Machine-learning estimates, not calculations

| compound | symmetry | system | theory | remark | result |
|---|---|---|---|---|---|
| monoclinic HfO2 | - | (Al_Hf + Cu_i) complex | ML-HSE06 | shallow levels aren't counted | transition level above valence band (+2/+1) 0.81 eV |
| Al2O3 | R-3c | Ba migration by the interstitial mechanism, corundum, charge +2 | estimated HSE06 | - | migration barrier 3.29 eV |